At the ML-r2SCAN+U shifted to the HSE06 gap level, NaYNi2F8 (space group Cmmm) shows a predicted onset above band gap of 0.208 eV.
According to ML-DFT (r2SCAN), Sc4Pd2Ga (space group R-3m) has a bulk over shear modulus of 2.85.